Rough figures, taken from calculations and perturbed at random

ferroelectric orthorhombic HfO₂, complex of a La atom occupying a Hf lattice site and a Si atom occupying a Hf lattice site
functional: approximate HSE06 hybrid DFT
remark: the host may rearrange around La_Hf–Si_Hf(+1)
transition level ε(+/0) measured from the VBM: 0.4 eV